Machine-learning estimates, not calculations

We ran ML-predicted r2SCAN+rVV10 on β-TeO$_{3}$(0001) on top of orthorhombic PbO(100) and found that its work per unit area to separate the interface into two free surfaces is 1.23 J m-2.

We ran ML-predicted r2SCAN+rVV10 on I4/mmm NbGa3(101) on Fd-3m Bi2Ru2O7(111) and found that its work per unit area to separate the interface into two free surfaces is 2.33 J m-2.

We ran ML-predicted r2SCAN+rVV10 on fcc Au(110) on top of B2 HoRh(110) and found that its work per unit area to separate the interface into two free surfaces is 2.98 J m-2.

When cubic TiC(100) on top of orthorhombic FeAl$_{3}$Si$_{2}$(001) is calculated with ML-predicted r2SCAN+rVV10, the work per unit area to separate the interface into two free surfaces is 3.08 J m-2.